CdCa5O6 (#12), V_O | ML-HSE (remark: further charges may be stable) | charge-state transition level (+/0) referenced to the VBM: 3.0 eV
BeCd2S3 (#36), S_Be | ML-r2SCAN with HSE06 band edges (remark: further charges may be stable) | charge-state transition level (+/0) referenced to the VBM: 1.0 eV
ZnGaON (Pca21), Al on Zn's site | ML-HSE (remark: further charges may be stable) | charge-state transition level (+/0) referenced to the VBM: 2.7 eV
Tb4N2Te3 (#52), C_N | ML-r2SCAN with HSE06 band edges (remark: further charges may be stable; 4f levels left out) | charge-state transition level (+/0) referenced to the VBM: 0.4 eV
HfSeS (#187), H_i | ML-r2SCAN+rVV10 with HSE06 band edges (remark: further charges may be stable) | charge-state transition level (+/0) referenced to the VBM: 1.1 eV
Cs2N2O4 (#14), V_N | ML-r2SCAN with HSE06 band edges (remark: further charges may be stable) | charge-state transition level (+/0) referenced to the VBM: 1.3 eV
Mo4ZrFr4O16 (#15), Zr_Fr | ML-r2SCAN with HSE06 band edges (remark: further charges may be stable) | charge-state transition level (+/0) referenced to the VBM: 4.3 eV
Nb2Se9 (#2), F_Se | ML-HSE (remark: further charges may be stable) | charge-state transition level (+/0) referenced to the VBM: 0.2 eV
Cd2OS (#122), V_S | ML-r2SCAN with HSE06 band edges (remark: further charges may be stable) | charge-state transition level (+/0) referenced to the VBM: 1.2 eV
ZrLi4S4 (#12), Zr_S | ML-r2SCAN with HSE06 band edges (remark: further charges may be stable) | charge-state transition level (+/0) referenced to the VBM: 2.1 eV
Ta3AlO9 (#15), Br_O | ML-HSE (remark: further charges may be stable) | charge-state transition level (+/0) referenced to the VBM: 4.3 eV
CdCu2GeSeS3 (#8), In_Cd | ML-r2SCAN with HSE06 band edges (remark: further charges may be stable) | charge-state transition level (+/0) referenced to the VBM: 1.4 eV
AlInCu2Te4 (#82), Mg_Cu | ML-r2SCAN+rVV10 with HSE06 band edges (remark: further charges may be stable) | charge-state transition level (+/0) referenced to the VBM: 1.5 eV
MgGeO3 (R-3), Pt on Mg's site | ML-HSE (remark: further charges may be stable) | charge-state transition level (+/0) referenced to the VBM: 3.3 eV
aluminum tantalate (#109), Si_Al | ML-r2SCAN with HSE06 band edges (remark: further charges may be stable) | charge-state transition level (+/0) referenced to the VBM: 3.6 eV
C7H3O2N2Cl (#2), F_O | ML-HSE (remark: further charges may be stable) | charge-state transition level (+/0) referenced to the VBM: 0.8 eV